- ScAuZn4 (P4/mmm): ML-r2SCAN meta-GGA second-order elastic constant C$_{33}$ 131 GPa
- hexagonal Laves phase HoOs$_{2}$: ML-r2SCAN meta-GGA second-order elastic constant C$_{33}$ 299 GPa
- RuPt$_{7}$ (I4/mmm): ML-r2SCAN meta-GGA second-order elastic constant C$_{33}$ 351 GPa
- Y$_{2}$Cu$_{3}$Au (Fmmm): ML-r2SCAN meta-GGA second-order elastic constant C$_{33}$ 115 GPa
- Sc$_{2}$ZrN$_{3}$ (P$\bar{3}$m1): ML-r2SCAN meta-GGA second-order elastic constant C$_{33}$ 455 GPa
- Sr$_{3}$YCu$_{4}$ (P4/mmm): ML-r2SCAN meta-GGA second-order elastic constant C$_{33}$ 65 GPa
- AgSnRhO$_{3}$ (Cmcm): ML-r2SCAN meta-GGA second-order elastic constant C$_{33}$ 273 GPa
- MoCoSi (Pnma): ML-r2SCAN meta-GGA second-order elastic constant C$_{33}$ 444 GPa
- Mg$_{3}$Ni$_{2}$Ga$_{4}$ (C2/m): ML-r2SCAN meta-GGA second-order elastic constant C$_{33}$ 141 GPa
- Hf2PdMg (P4/mmm): ML-r2SCAN meta-GGA second-order elastic constant C$_{33}$ 126 GPa
- Cs2Li3US5 (Cmcm): ML-r2SCAN meta-GGA second-order elastic constant C$_{33}$ 63 GPa
- Ac$_{4}$Zr$_{8}$Ir$_{2}$O$_{11}$ (P$\bar{3}$m1): ML-r2SCAN meta-GGA second-order elastic constant C$_{33}$ 271 GPa
- BaNiP$_{2}$O$_{7}$ (barium nickel pyrophosphate) (P$\bar{1}$): ML-r2SCAN+U second-order elastic constant C$_{33}$ 109 GPa
- CrNbSe$_{4}$ (P2/m): ML-r2SCAN+rVV10 second-order elastic constant C$_{33}$ 41 GPa
- Ba$_{2}$NiAsN (P4/mmm): ML-r2SCAN meta-GGA second-order elastic constant C$_{33}$ 209 GPa
- Mo2B3 (Cmcm): ML-r2SCAN meta-GGA second-order elastic constant C$_{33}$ 557 GPa
- Sc$_{4}$Pd$_{3}$Au (Pmm2): ML-r2SCAN meta-GGA second-order elastic constant C$_{33}$ 152 GPa
- Ba$_{12}$Ca$_{3}$Po$_{4}$Sb$_{3}$P$_{3}$Ru$_{2}$ (P$\bar{6}$m2): ML-r2SCAN+rVV10 second-order elastic constant C$_{33}$ 60 GPa
- InGa3AgGe3 (Imm2): ML-r2SCAN meta-GGA second-order elastic constant C$_{33}$ 97 GPa
- CaMoSbO$_{6}$ (C2/c): ML-r2SCAN+U second-order elastic constant C$_{33}$ 103 GPa
- Ra$_{7}$CaGe$_{2}$As$_{8}$ (P1): ML-r2SCAN+rVV10 second-order elastic constant C$_{33}$ 61 GPa
- Tb$_{2}$CuSi$_{4}$O$_{12}$ (P$\bar{1}$): ML-r2SCAN meta-GGA second-order elastic constant C$_{33}$ 194 GPa
- Li4P2Te5 (P-1): ML-r2SCAN+rVV10 second-order elastic constant C$_{33}$ 42 GPa
- Mg$_{2}$Sc$_{2}$Ti$_{3}$Se$_{2}$O$_{9}$ (P2$_{1}$): ML-r2SCAN meta-GGA second-order elastic constant C$_{33}$ 138 GPa
- YNi$_{4}$Zn (P$\bar{6}$m2): ML-r2SCAN meta-GGA second-order elastic constant C$_{33}$ 286 GPa
- SrLaPt (Pmmn): ML-r2SCAN+rVV10 second-order elastic constant C$_{33}$ 30 GPa
- Y3Cu4O4 (Immm): ML-r2SCAN meta-GGA second-order elastic constant C$_{33}$ 209 GPa
- Ca2Co2RhZn2B4 (Fmmm): ML-r2SCAN meta-GGA second-order elastic constant C$_{33}$ 277 GPa
- La$_{2}$AlSi$_{3}$ (P4mm): ML-r2SCAN meta-GGA second-order elastic constant C$_{33}$ 136 GPa
- Zr$_{3}$Sc$_{18}$Ti$_{3}$Hg$_{2}$Sb$_{2}$ (P4/n): ML-r2SCAN meta-GGA second-order elastic constant C$_{33}$ 110 GPa
- ScPt5O (P4/mmm): ML-r2SCAN meta-GGA second-order elastic constant C$_{33}$ 307 GPa
- Sc$_{8}$TaIn$_{7}$Fe$_{6}$ (P4/mmm): ML-r2SCAN meta-GGA second-order elastic constant C$_{33}$ 122 GPa